Estimates, from a fitted model

For each compound: ML-estimated static dielectric constant; ML-estimated atomic volume [Å^3]; ML-estimated band gap [electronvolts]
orthorhombic YbZn<sub>2</sub>O<sub>5</sub> (space group Pbam), 12 11.86 2.9
lutetium scandium oxide, 24 12.04 5.9
beryllium phosphorus nitride, 8 9.24 5.2
Ca<sub>0.89</sub>Sr<sub>0.11</sub>MnO<sub>3</sub>, 39 10.51 1.5
Al<sub>3</sub>Ge<sub>3</sub>Be<sub>3</sub>H<sub>7</sub>O<sub>17</sub>, 6.0 9.62 6.2
NaCe(CO3)2, 9 11.85 3.7
monoclinic MgTiV<sub>2</sub>O<sub>8</sub> (space group P2/c), 17 11.40 2.5
HClO<sub>4</sub>, 4.8 12.62 8.5
BClCoH5O9P2, 5.5 10.51 4.2
Cs<sub>7</sub>CaLu<sub>2</sub>B<sub>15</sub>O<sub>30</sub>, 6.1 15.12 5.9
Ba<sub>2</sub>SmPO<sub>6</sub>, 19 14.53 5.5
Sr<sub>3</sub>YTa<sub>3</sub>O<sub>12</sub>, 29 13.57 4.5
CrO<sub>3</sub>Sb, 25 11.93 2.0
Re<sub>2</sub>W<sub>2</sub>O<sub>13</sub>, 63 13.62 2.7
CsNdNb<sub>2</sub>S<sub>7</sub>, 28 25.0 1.4
rhombohedral Sr3NdNb3O12 (space group R-3m), 36 13.70 4.2